# Properties predicted by machine learning for known or invented materials (not simulated directly)

NaPbBiF6 (Cm) by ML-r2SCAN+U -> volumetric mass density 6.7 g cm⁻³